Crystal	Space group	Theory	Average sound velocity [km/s]
La<sub>3</sub>W<sub>2</sub>MoBe<sub>4</sub>	Amm2	ML-r2SCAN	2.39